These calculated values have been blurred a little, so none is exact

HfZrO4 (space group Pc), Al on Hf's site next to Ta on Hf's site, an ordered alloy by approximate HSE06 (remark: some electrons of Al_Hf–Ta_Hf(-4) may be the host's own; Al_Hf–Ta_Hf(-4) may not be converged) => transition level above valence band (-2/-4) 5.19 eV